Learned estimates of DFT results (not first-principles results).

amorphous SiO2/HfO2 with an oxide layer of V by ML-r2SCAN (remark: a learned potential made the glass; this method failed a lab check; the HfO2 is largely crystalline) → threshold voltage shift ΔV$_{th}$ -0.23 V